{"formula": "C7H8MnO7", "sg": "P3221, No. 154", "case": "(10-12) surface", "xc": "ML-r2SCAN+rVV10", "E_surf [J/m2]": 0.33}
{"formula": "Li3Dy5Se8", "sg": "R-3m, No. 166", "xc": "ML-r2SCAN", "modulus of elasticity in shear [GPa]": 37.8}
{"formula": "KRbNa2Cd2Se4", "sg": "Cmcm, No. 63", "case": "neutral Se vacancy, Se-rich", "xc": "ML-HSE06+D3", "formation energy [eV]": 2.93}
{"formula": "Mo18Ni14IrCu11", "sg": "R-3m, No. 166", "case": "(0001) surface", "xc": "ML-RPBE", "DFT-RPBE adsorption energy E_ads of C [eV]": 2.47}
{"formula": "I-4 ZnGa2S4 (100) with a Fd-3m C (111) overlayer, fit 2", "xc": "ML-r2SCAN+rVV10 with HSE06 band edges", "VBO (C − ZnGa2S4) [eV]": -0.19}
{"formula": "GaIn2SbO8", "sg": "P21, No. 4", "xc": "ML-r2SCAN+U", "modulus of elasticity in shear [GPa]": 71}
{"formula": "Al0.9375Ga0.0625N/Cd0.25Zn0.75O on AlN(0001)", "xc": "ML-HSE06 + SOC", "remark": "this method failed a lab check", "VBO (Al0.9375Ga0.0625N − Cd0.25Zn0.75O) [eV]": -0.97}
{"formula": "Mg4ZnSiPtS6", "sg": "I-4m2, No. 119", "xc": "ML-HSE06", "estimated E_g [eV]": 1.22}
{"formula": "Ca2MgPd3F18", "sg": "Imm2, No. 44", "xc": "ML-r2SCAN+U", "effective mass of holes [m_e]": 10.3}
{"formula": "LaAl0.25Sc0.75O3/Sr0.5Pb0.5Hf0.5Ti0.5O3 heterojunction on LSAT(001)", "xc": "an ML model of a dielectric-dependent hybrid + SOC", "remark": "this method failed a lab check", "VBO (LaAl0.25Sc0.75O3 − Sr0.5Pb0.5Hf0.5Ti0.5O3) [eV]": -0.93}
{"formula": "Ta3Mg3Pd", "sg": "P3m1, No. 156", "xc": "ML-r2SCAN", "estimated E_g [eV]": 0.00}
{"formula": "InGaAs (In fraction 0.125)/AlAsP (P fraction 0.75) heterojunction on GaAs(110)", "xc": "ML-HSE06 + SOC", "remark": "this method failed a lab check", "VBO (In0.125Ga0.875As − AlAs0.25P0.75) [eV]": 0.89}
{"formula": "Th3CuAsSe", "sg": "Imm2, No. 44", "xc": "ML-HSE06", "estimated E_g [eV]": 0.00}
{"formula": "Ba9Ge3N10", "sg": "P63/m, No. 176", "case": "interstitial Ge (Ge(i)) diffusion, ion charge: 2, path: the easiest", "xc": "ML-r2SCAN on a learned potential's paths", "migration barrier E_m [eV]": 0.99}
{"formula": "Rb2NaRhH6", "sg": "P-3m1, No. 164", "xc": "ML-r2SCAN", "electron effective mass [m_e]": 0.84}
{"formula": "GaAl2BN4", "sg": "P21", "case": "neutral N vacancy, N-rich", "xc": "ML-r2SCAN", "formation energy [eV]": 4.70}
{"formula": "K2LiMo15O39", "sg": "P-4m2", "xc": "ML-HSE06, on the structure from r2SCAN+U", "electronic dielectric constant": 5.01}
{"formula": "Nd6PuO12", "sg": "I-4, No. 82", "xc": "ML-r2SCAN", "electron effective mass [m_e]": 22.3}
{"formula": "F-43m TaRuSb (110) with a P63mc CdSe (10-10) overlayer", "xc": "ML-r2SCAN+rVV10 with HSE06 band edges", "VBO (CdSe − TaRuSb) [eV]": -1.12}
{"formula": "LiI(H2O)2 bilayer", "xc": "ML-r2SCAN+rVV10", "remark": "this method failed a lab check", "work of adhesion [J/m2]": 0.346}
{"formula": "amorphous SiO2-HfO2-TiO2-MgO (21 mol% HfO2, 15 mol% TiO2 and 10 mol% MgO, balance SiO2)", "xc": "ML-r2SCAN with HSE06's shift", "remark": "a learned potential made the glass; this method failed a lab check", "estimated optical band gap (Tauc) [eV]": 4.56}
{"formula": "Ti5NiIr4", "sg": "P4/mmm, No. 123", "xc": "ML-r2SCAN", "E_f [eV/atom]": -0.81}
{"formula": "Be2Ge2AsN3", "sg": "C2", "case": "N vacancy", "xc": "ML-DD-RSH-CAM", "remark": "further charges may be stable", "transition level ε(0/1-) measured from the VBM [eV]": 2.68}
{"formula": "Sr3Ni7", "sg": "C2/m", "case": "(001) surface", "xc": "ML-r2SCAN", "E_surf [J/m2]": 0.57}
{"formula": "LiCaYMgS4", "sg": "P2/m, No. 10", "xc": "ML-r2SCAN", "r2SCAN high-frequency relative permittivity": 5.10}
{"formula": "Sr5CaLaB3N10", "sg": "Pc, No. 7", "xc": "ML-LDA", "modulus of elasticity in shear [GPa]": 35.6}
{"formula": "SnV6H2O4N2·2H2O", "sg": "P-1", "xc": "ML-r2SCAN+rVV10", "E_f [eV/atom]": -1.49}
{"formula": "tin monoxide (SnO)", "sg": "P212121, No. 19", "case": "(0 1 0) surface", "xc": "ML-r2SCAN", "ionisation energy [eV]": 5.00}
{"formula": "Y8P4Se3", "sg": "C2/m", "case": "(101) surface", "xc": "ML-r2SCAN", "E_surf [J/m2]": 0.75}
{"formula": "YCaCu10", "sg": "R3m, No. 160", "case": "(20-25) surface", "xc": "ML-r2SCAN", "E_surf [J/m2]": 1.39}
{"formula": "6H-SiC (0001) with a TiB2 overlayer", "xc": "ML-r2SCAN with HSE06 band edges", "remark": "this method failed a lab check", "barrier height Φ_Bn [eV]": 0.59}
{"formula": "interface between HfAu and SiO2", "xc": "ML-r2SCAN", "remark": "a learned potential made the glass; this method failed a lab check", "effective gate work function φ_m,eff [eV]": 4.05}